Compound & Theory & Remark & Interfacial work of separation [J/m²] \\
\hline
CdSe(111)A [F-43m]/Cr2O3(0001) [R-3c] junction & ML-r²SCAN+rVV10 & this method failed a lab check & 0.86 \\
Cu2CdSiSe4(010) [Pmn2_1]/CuAu3(110) [Pm-3m] junction & ML-r²SCAN+rVV10 & this method failed a lab check & 1.19 \\
BaNbO3(110) [Pm-3m]/GaAs(110) [F-43m] junction & ML-r²SCAN+rVV10 & this method failed a lab check & 1.18 \\
4H SiC(11-20)/Cu3PSe4(010) [Pmn2_1] junction & ML-r²SCAN+rVV10 & this method failed a lab check & 1.30 \\
TaN(10-11) [P-62m]/Hf2S(0001) [P6_3/mmc] junction & ML-r²SCAN+rVV10 & this method failed a lab check & 4.11 \\
Pnma PtSi(011) on P4/mmm FePt(101) & ML-r²SCAN+rVV10 & this method failed a lab check & 3.16 \\
P63/mmc Mg(0001) on Cmc21 Bi2SiO5(110) & ML-r²SCAN+rVV10 & this method failed a lab check & 1.72 \\
ZrO2(110) [Pca2_1]/Ga2Se3(010) [Cc] junction & ML-r²SCAN+rVV10 & this method failed a lab check & 1.13 \\
RbI(110) [Fm-3m]/PbS(111) [Fm-3m] junction & ML-r²SCAN+rVV10 & this method failed a lab check & 0.31 \\
YH2(111) [Fm-3m]/PbSe(110) [Fm-3m] junction, fit 3 & ML-r²SCAN+rVV10 & this method failed a lab check & 1.00 \\
P4/mmm FePt(001) on P-3m1 Ge2Sb2Te5(0001) & ML-r²SCAN+rVV10 & this method failed a lab check & 1.80 \\
Pm-3m TiRu(110) on P42/mnm SnO2(100) & ML-r²SCAN+rVV10 & this method failed a lab check & 4.17 \\
P21/c La2Si2O7(011) on Pmmn Cu3Al(001) & ML-r²SCAN+rVV10 & this method failed a lab check & 0.98 \\
KBr(110) [Fm-3m]/LaOF(100) [P4/nmm] junction & ML-r²SCAN+rVV10 & this method failed a lab check & 0.66 \\
Pnma NdGaO3(110) on R-3m GeSb2Te4(0001), fit 2 & ML-r²SCAN+rVV10 & this method failed a lab check & 0.37 \\
PdTe(0001) [P6_3/mmc]/CaCN2(11-20) [R-3m] junction & ML-r²SCAN+rVV10 & this method failed a lab check & 0.62 \\